Neural-network predictions for possibly hypothetical materials (not simulated directly)

[ML-r2SCAN+SOC] FeNa5O2Te [P4/mmm, #123]: valence-band spin-splitting strength αv = 0.000 eV Å
[ML-r2SCAN+SOC] Ga2S3 [Pnma, #62]: valence-band spin-splitting strength αv = 0.000 eV Å
[ML-r2SCAN+SOC] VSr2O4F [P-1, #2]: valence-band spin-splitting strength αv = 0.000 eV Å
[ML-r2SCAN+SOC] Cs2KScF6 [C2/m]: valence-band spin-splitting strength αv = 0.000 eV Å
[ML-r2SCAN+SOC] BiS6IF6 [P2/c, #13]: valence-band spin-splitting strength αv = 0.000 eV Å
[ML-r2SCAN+SOC] C5H9Cl2N3 [P21/c]: valence-band spin-splitting strength αv = 0.000 eV Å
[ML-r2SCAN+SOC] K3VO10Se2 [P1, #1]: valence-band spin-splitting strength αv = 0.055 eV Å
[ML-r2SCAN+SOC] CPN3 [P212121]: valence-band spin-splitting strength αv = 0.075 eV Å